Surrogate-model predictions

- Sr2TiO4(001)–Cd(0001) interface: ML-r2SCAN+rVV10 (remark: this method failed a lab check: a work of adhesion's change between two substrates) ideal work of separation 0.64 J m-2
- SrF2(110)–Pd(111) interface: ML-r2SCAN+rVV10 (remark: this method failed a lab check: a work of adhesion's change between two substrates) ideal work of separation 0.58 J m-2
- P63/mcm Ti5Si3(0001) on Pnma CaH2(100): ML-r2SCAN+rVV10 (remark: this method failed a lab check: work of separation) ideal work of separation 1.88 J m-2
- Tl(0001) (P6_3/mmc) on a NiS(11-20) (R3m) substrate: ML-r2SCAN+rVV10 ideal work of separation 1.09 J m-2
- Fm-3m PtSn2(111) on R-3c FeBO3(0001): ML-r2SCAN+rVV10 (remark: this method failed a lab check: work of separation) ideal work of separation 1.07 J m-2
- ScSi(010) (Cmcm) on a ScB2(11-20) (P6/mmm) substrate: ML-r2SCAN+rVV10 ideal work of separation 2.56 J m-2
- Si(110) (Fd-3m) on an AlTaO4(010) (Pbcn) substrate: ML-r2SCAN+rVV10 ideal work of separation 1.06 J m-2
- SrRuO3(010) (Pnma) on a SrWO4(001) (I4_1/a) substrate: ML-r2SCAN+rVV10 (remark: this method failed a lab check: work of separation) ideal work of separation 1.52 J m-2
- Nb(100) (Im-3m) on a TaS3(10-2) (P2_1/m) substrate: ML-r2SCAN+rVV10 ideal work of separation 3.42 J m-2
- Ti2N(210) (P4_2/mnm) on a Co2Al9(101) (P2_1/c) substrate: ML-r2SCAN+rVV10 ideal work of separation 3.82 J m-2
- Pnma TiSi(001) on P-3m1 Hf2N2S(0001): ML-r2SCAN+rVV10 (remark: this method failed a lab check: work of separation) ideal work of separation 2.34 J m-2
- Im-3m Mo(100) on P63/m Si3N4(10-10): ML-r2SCAN+rVV10 (remark: this method failed a lab check: work of separation) ideal work of separation 3.36 J m-2
- I4/mcm V5Si3(110) on Fd-3m YIr2(110): ML-r2SCAN+rVV10 ideal work of separation 4.85 J m-2
- LaNi2(111) (Fd-3m) on an Al4CO4(110) (Cmc2_1) substrate: ML-r2SCAN+rVV10 (remark: this method failed a lab check: work of separation) ideal work of separation 2.05 J m-2
- CuAu(110) (P4/mmm) on a RuO2(101) (P4_2/mnm) substrate: ML-r2SCAN+rVV10 ideal work of separation 1.6 J m-2
- Pr(0001) (P6_3/mmc) on a Pd3P2S8(0001) (P-3m1) substrate: ML-r2SCAN+rVV10 (remark: this method failed a lab check: work of separation) ideal work of separation 2.13 J m-2
- TiAlN2(110) (P4/mmm) [rock salt (100)] on a Rh(111) (Fm-3m) substrate: ML-r2SCAN+rVV10 ideal work of separation 3.14 J m-2
- LaYO3(100) (Pnma) on a RbH(110) (Fm-3m) substrate: ML-r2SCAN+rVV10 ideal work of separation 0.77 J m-2
- Zr3O(10-11) (R-3c) on a CoAl(110) (Pm-3m) substrate: ML-r2SCAN+rVV10 ideal work of separation 3.25 J m-2
- V3Ge(111) (Pm-3n) on a Co(111) (Fm-3m) substrate: ML-r2SCAN+rVV10 ideal work of separation 4.35 J m-2
- NdS2(010) (P2_1/c) on a Pr2O2Se(01-11) (P-3m1) substrate: ML-r2SCAN+rVV10 ideal work of separation 0.85 J m-2
- Sb(0001) on IrO2(101) (rutile structure): ML-r2SCAN+rVV10 (remark: this method has passed no lab check, and failed one on pairs that react) ideal work of separation 1.05 J m-2
- Pnma Ru2Si(010) on I-42m Zr3GeO8(001): ML-r2SCAN+rVV10 (remark: this method failed a lab check: work of separation) ideal work of separation 1.54 J m-2
- Zr3O(0001) (R-3c) on a Ca4Sb2O(001) (I4/mmm) substrate: ML-r2SCAN+rVV10 (remark: this method failed a lab check: work of separation) ideal work of separation 1.38 J m-2
- WB(001) (I4_1/amd) on a ZrO2(111) (Fm-3m) substrate: ML-r2SCAN+rVV10 (remark: this method failed a lab check: work of separation) ideal work of separation 1.3 J m-2
- Nb2Se(100) (C2/m) on a ZnV2O6(10-1) (C2/m) substrate: ML-r2SCAN+rVV10 (remark: this method failed a lab check: work of separation) ideal work of separation 2.35 J m-2
- Hf(0001) (P6_3/mmc) on a Zr2Si(211) (I4/mcm) substrate: ML-r2SCAN+rVV10 ideal work of separation 3.67 J m-2
- P63/mmc Ti(0001) on Pm-3m Ni3Si(100): ML-r2SCAN+rVV10 ideal work of separation 5.82 J m-2
- Mg(0001) (P6_3/mmc) on a ZnGeO3(0001) (R-3) substrate: ML-r2SCAN+rVV10 (remark: this method failed a lab check: work of separation) ideal work of separation 1.11 J m-2
- TiIr3(110) (Pm-3m) on a TlCl(110) (Pm-3m) substrate: ML-r2SCAN+rVV10 (remark: this method failed a lab check: work of separation) ideal work of separation 1.69 J m-2
- CaO(001)–TiN(001) interface: ML-r2SCAN+rVV10 (remark: this method failed a lab check: a work of adhesion's change between two substrates) ideal work of separation 0.69 J m-2
- MoC(10-10) (P-6m2) on a LaRu2(110) (Fd-3m) substrate: ML-r2SCAN+rVV10 ideal work of separation 4.56 J m-2